Crystal, Space group, Functional, Remark, Result
InMoO3, Pm-3m, ML-r²SCAN, -, formation energy -1.6 eV per atom
LiBaYBr6, P-31c, ML-HSE, -, predicted band gap 5.6 eV
amorphous Ge48Si21S31 (at.%), -, ML-HSE, a learned potential made the glass, predicted gap without tail states 1.8 eV
Pb2Gd2O7(110) surface, Fd-3m, ML-r2SCAN+rVV10, -, surface energy 1.4 J/m²
Ni2Mg(20-1) surface, C2/c, ML-r²SCAN, -, work function 4.0 eV
Y2ZnGa8, P4/mmm, ML-r²SCAN, -, formation energy -0.4 eV per atom
amorphous Fe51Co27La17Ga5 (at.%), -, ML-r²SCAN, a learned potential made the glass, formation energy 0.1 eV/atom
FrCeSe2, R-3m, ML-r2SCAN+rVV10, without LO-TO splitting, highest zone-center phonon frequency 164 cm⁻¹